# Output of a DFT surrogate for real and hypothetical materials

Q: What does ML-r2SCAN give for GaMoAl in No. 13?
A: The plasma frequency is 2.0 eV.

Q: What does ML-r2SCAN give for Cu4Zn3Al in No. 139?
A: The plasma frequency is 8.7 eV.

Task: estimate the ML-r2SCAN result for Eu8Hf2V3In2Co2Pt2 in No. 160.
Answer: plasma frequency 1.4 eV

Q: What does ML-r2SCAN give for ScMn12 in I-4m2?
A: The plasma frequency is 1.2 eV.

Task: estimate the ML-r2SCAN result for Ba3Bi4Si2 in No. 12.
Answer: plasma frequency 2.3 eV

Task: estimate the ML-r2SCAN result for Ni4In3 in No. 139.
Answer: plasma frequency 5.0 eV

Q: What does ML-r2SCAN give for Ac3I2O10 in No. 139?
A: The plasma frequency is 1.2 eV.

Q: What does ML-r2SCAN give for Ni6GaSn in Cc?
A: The plasma frequency is 3.3 eV.

Task: estimate the ML-r2SCAN result for Mn5V4Cr4Cu5Mo2 in No. 38.
Answer: plasma frequency 2.3 eV

Q: What does ML-r2SCAN give for Ca3Ir7B2 in No. 166?
A: The plasma frequency is 2.7 eV.

Task: estimate the ML-r2SCAN result for CaRhIn in No. 62.
Answer: plasma frequency 4.1 eV

Task: estimate the ML-r2SCAN result for Hf7ZrFe2P4C6 in No. 156.
Answer: plasma frequency 2.2 eV

Task: estimate the ML-r2SCAN result for Ho4In3Cu2Pt3 in No. 160.
Answer: plasma frequency 3.1 eV

Task: estimate the ML-r2SCAN result for Ag2CrSi in No. 139.
Answer: plasma frequency 4.0 eV

Q: What does ML-r2SCAN, from the Fermi surface give for Zr2TiN in Immm?
A: The average unscreened plasma frequency is 3.6 eV.

Task: estimate the ML-r2SCAN result for Nb2Ni3Rh3 in No. 47.
Answer: plasma frequency 3.6 eV

Task: estimate the ML-r2SCAN result for Ba14Bi7Sb5Se6O7 in P4/nmm.
Answer: plasma frequency 2.7 eV

Task: estimate the ML-r2SCAN result for Y4Ag in No. 139.
Answer: plasma frequency 2.4 eV

Task: estimate the ML-r2SCAN result for Tb2Ni2Sn in Immm.
Answer: plasma frequency 3.6 eV

Q: What does ML-r2SCAN give for Ru3RhPt4 in No. 9?
A: The plasma frequency is 4.7 eV.

Task: estimate the ML-r2SCAN result for FePt6Ba in P4/mmm.
Answer: plasma frequency 3.8 eV

Q: What does ML-r2SCAN give for LaMg14Pd in No. 38?
A: The plasma frequency is 3.7 eV.

Task: estimate the ML-r2SCAN result for Al9P in No. 38.
Answer: plasma frequency 8.6 eV

Q: What does ML-r2SCAN give for YNi4Au2 in No. 139?
A: The plasma frequency is 3.6 eV.